Properties predicted by machine learning for possibly hypothetical materials

1. non-crystalline 40.2Ta<sub>2</sub>O<sub>5</sub>·42.5PbO·17.3Bi<sub>2</sub>O<sub>3</sub>: ML-r²SCAN (remark: a learned potential made the glass) static dielectric constant 22.7
2. BaClBr in P4/nmm: ML-HSE estimated band gap 5.88 eV
3. non-crystalline Ge<sub>37</sub>As<sub>34</sub>Te<sub>29</sub>: ML-r2SCAN with HSE06's shift (remark: a learned potential made the glass; this method failed a lab check) estimated Tauc gap 0.44 eV
4. TiN(001) in contact with IrO<sub>2</sub>(101): ML-r2SCAN+rVV10 (remark: this method failed a lab check) interfacial cleavage energy 3.00 J/m²
5. Sr2CoSi3 in P6/mmm: ML-r²SCAN estimated band gap 0.00 eV
6. LaCo12B6 in R-3m, (01-12) surface: ML-r²SCAN E<sub>vac</sub> − E<sub>F</sub> 4.18 eV
7. Ga<sub>7</sub>BN<sub>8</sub> in Cm, Ti<sub>Ga</sub>: an ML model of the study of a defect (r2SCAN, against HSE06's band edges) (remark: further charges may be stable) formation energy of the defect with the Fermi level at mid-gap, under growth conditions that favour it 0.30 eV
8. amorphous As31Si12Te42Se15: ML-r2SCAN+D3 (remark: a learned potential made the glass) estimated bandgap without tail states 1.26 eV
9. Zn<sub>3</sub>BeSe<sub>4</sub> in I-42m, Zn<sub>Se</sub>: ML-DD-RSH-CAM (remark: further charges may be stable) (+1/0) charge transition level above the VBM 2.15 eV
10. GeTeSe in P21/m: ML-r2SCAN+D4 bulk modulus B<sub>0</sub> 25.2 GPa
11. Cs<sub>8</sub>GaGeAs<sub>8</sub>S<sub>24</sub> in P-1: ML-r2SCAN+rVV10 average electron effective mass 5.4 m_e
12. AgZrS<sub>3</sub> in P-6c2: ML-HSE estimated band gap 0.00 eV
13. Tc<sub>3</sub>Ni on a-HfO<sub>2</sub>, with 7 interfacial O atoms per nm²: ML-r²SCAN (remark: a learned potential made the glass; this method failed a lab check) effective work function of the metal on the dielectric 5.02 eV
14. Ti<sub>2</sub>VPPt<sub>2</sub>O<sub>13</sub> in P-1: ML-r²SCAN static dielectric constant 22.6
15. amorphous Sb93La7 oxynitride with 15% N: ML-r²SCAN (remark: a learned potential made the glass) formation energy per atom -1.60 eV per atom
16. MgZnWS<sub>4</sub> in P2<sub>1</sub>/c: ML-HSEsol estimated band gap 1.18 eV
17. CaO<sub>2</sub>(001) [I4/mmm] on a BaSnO<sub>3</sub>(110) [Pm-3m] substrate: ML-r2SCAN+rVV10 with HSE06 band edges valence-band edge of CaO<sub>2</sub> above that of BaSnO<sub>3</sub> 1.10 eV
18. amorphous Er0.5Sm0.5O1.29N0.14 on 4H-SiC: ML-r2SCAN with hybrid band edges (remark: a learned potential made the glass; this method failed a lab check; 4f levels left out) conduction-band edge of Er<sub>0.5</sub>Sm<sub>0.5</sub>O<sub>1.29</sub>N<sub>0.14</sub> above that of 4H-SiC -0.10 eV
19. AuCrV<sub>2</sub>O<sub>6</sub> in R3: ML-r2SCAN+U (remark: without LO-TO splitting) highest optical phonon frequency at Γ 695 cm-1
20. Rb6Ge4Cu12Se13 in Im-3: ML-r2SCAN+rVV10 estimated band gap 0.70 eV
21. dysprosium silver telluride (DyAg3Te3) in P-1: ML-r²SCAN static dielectric constant 18.2
22. non-crystalline Al<sub>69</sub>Co<sub>14</sub>H<sub>17</sub> (mass density 2.154 g cm⁻³): ML-r²SCAN (remark: a learned potential made the glass) static dielectric constant 15.0
23. I41/amd Mo2N(001) on Fd-3m Gd2Sn2O7(110): ML-r2SCAN+rVV10 with HSE06 band edges (remark: this method failed a lab check; 4f levels left out) electron injection barrier 1.11 eV
24. interface between ZrCr<sub>2</sub> and CdZnTe<sub>2</sub>(110): ML-r²SCAN interfacial energy 0.49 J/m²